Output of a DFT surrogate for materials that may not exist (not calculations):

With ML-HSE06 with spin-orbit coupling where it matters, over all directions, we obtain for LiTaRuSi (F4̄3m) an electron band mass of 0.34 m_0.
Calculations on NaErZnTe₃ (I4̄2d) with ML-r2SCAN+rVV10 yield an isotope-pure κ_ph at T = 300 K, averaged over directions (BTE, r2SCAN) of 0.89 W/(m·K).
With ML-r2SCAN+rVV10, we obtain for single-layer GeS/TaN(100) an unrelaxed interfacial cleavage energy of 2.70 J/m2.
With ML-r2SCAN+rVV10, we obtain for S and Zn on each other's sites in Zn4SO3 (R3m) (charge: 0) an energy cost of swapping two nearby atoms of 6.75 eV.
With ML-r2SCAN with HSE06's shift, we obtain for Si0.93W0.07Ox glass (remark: a learned potential made the glass; this method failed a lab check) an estimated Tauc optical gap of 5.56 eV.
With ML-r2SCAN, quasi-harmonic to first order, we obtain for YCuO₃ (Pnma) an α_V/3 at 300 K (r2SCAN) of 8.1 ppm/°C.
With an ML model of a learned potential, we obtain for amorphous As62Al33Mg5 oxide a mass per unit volume of 3.29 g/cc.
With ML-DFT (r2SCAN), we obtain for the (102̄) surface of BaCoPaO₅ (C2/c) an ionisation energy of 4.88 eV.
With ML-r2SCAN with HSE06's shift, we obtain for glassy (SiO₂)₀.₉₈(ZnO)₀.₀₂ (remark: a learned potential made the glass; this method failed a lab check) an estimated Tauc optical gap of 7.62 eV.
With ML-DFT (r2SCAN), we obtain for the neutral V_Ru defect in In₂RuO₆ (R3̄m) (Ru-rich) an E_f of 7.35 eV.
With ML-hybrid DFT (HSE06), we obtain for AgTi6Ta3O20 (C2) (remark: without LO-TO splitting) a highest-frequency Γ mode without LO–TO splitting of 934 cm-1.
Calculations on the P_Cr defect in Li₃AlCr₄AuS₁₀ (P1̄) with ML-r2SCAN+rVV10 with HSE06 band edges (remark: further charges may be stable) yield a charge-state transition level (+/0) referenced to the VBM of 1.03 eV.